Properties predicted by machine learning for known or invented materials:

ML-DFT (r2SCAN) gives a (411)-oriented orthorhombic Ba2GeO6Pb surface [Pmc2_1] an IP of 5.48 eV.

ML-r2SCAN+U+rVV10 gives the (010) surface of CsNaMnAs2O6 [Pc] an IP of 4.70 eV.